According to ML-r²SCAN+rVV10 shifted to the HSE06 gap, (C$_{6}$H$_{8}$N$_{4}$)Br$_{2}$ in C2/m, No. 12 has a direct absorption edge (α = 1 μm⁻¹) of 4.1 eV. At the ML-r²SCAN+rVV10 shifted to the HSE06 gap level, BaLaIn2Ga2AgTe7 in P-1 shows a static index of refraction (electronic only) of 3.2.